Predictions of a model fitted to DFT for real and hypothetical materials (not calculations)

Calculations on a tin(100) coating on Ti-terminated Ti2SC(0001) with ML-r2SCAN+rVV10 (remark: this method failed a lab check) yield a work of separation W_sep of 3.34 J m⁻². Calculations on a titanium(0001) coating on cobalt disilicide (111) with ML-r2SCAN+rVV10 (remark: this method failed a lab check) yield a work of separation W_sep of 4.63 J m⁻². Calculations on an iron(110) coating on lithium gallate (010) with ML-r2SCAN+rVV10 (remark: this method failed a lab check) yield a work of separation W_sep of 1.90 J m⁻². Calculations on Ni(001) on LaInO3(001) (orthorhombic perovskite structure) with ML-r2SCAN+rVV10 (remark: this method failed a lab check) yield a work of separation W_sep of 2.14 J m⁻².